Machine-learning estimates, not calculations

Calculations on Pbcn Rh2S3(100) on Fm-3m PbF2(110) with estimated r²SCAN+rVV10 yield a work of separation W<sub>sep</sub> of 0.54 J/m2.
Calculations on a film of CuAl(11-2) on BaHCl(101) with estimated r²SCAN+rVV10 (remark: this method failed a lab check: work of separation) yield a work of separation W<sub>sep</sub> of 0.73 J/m2.
Calculations on Pm-3m ScAl3(110) on R-3m Ba3V2O8(01-12) with estimated r²SCAN+rVV10 (remark: this method failed a lab check: work of separation) yield a work of separation W<sub>sep</sub> of 1.27 J/m2.
Calculations on a film of Si(100) on BaHCl(001) with estimated r²SCAN+rVV10 yield a work of separation W<sub>sep</sub> of 0.42 J/m2.
With estimated r²SCAN+rVV10, we obtain for Immm V3B4(110) on Im-3m Nb(100) a work of separation W<sub>sep</sub> of 4.62 J/m2.
With estimated r²SCAN+rVV10, we obtain for a film of Co<sub>2</sub>MnGe(100) on YSF(10-10) (remark: this method failed a lab check: work of separation) a work of separation W<sub>sep</sub> of 1.18 J/m2.
With estimated r²SCAN+rVV10, we obtain for a film of V(111) on Hf(0001) a work of separation W<sub>sep</sub> of 4.14 J/m2.
Calculations on a film of Hf<sub>5</sub>Ge<sub>3</sub>(10-10) on In(101) with estimated r²SCAN+rVV10 yield a work of separation W<sub>sep</sub> of 2.53 J/m2.
With estimated r²SCAN+rVV10, we obtain for a film of Pt<sub>2</sub>Si(112) on PtTe<sub>2</sub>(0001) a work of separation W<sub>sep</sub> of 1.18 J/m2.
With estimated r²SCAN+rVV10, we obtain for a film of AlB<sub>2</sub>(10-11) on CdSnAs<sub>2</sub>(110) (remark: this method failed a lab check: work of separation) a work of separation W<sub>sep</sub> of 1.16 J/m2.
With estimated r²SCAN+rVV10, we obtain for a film of Dy(10-10) on hexagonal BN(0001) (remark: this method failed a lab check: work of separation) a work of separation W<sub>sep</sub> of 0.73 J/m2.
Calculations on a film of Fe(110) on Cu<sub>3</sub>NbS<sub>4</sub>(110) with estimated r²SCAN+rVV10 (remark: this method failed a lab check: work of separation) yield a work of separation W<sub>sep</sub> of 1.37 J/m2.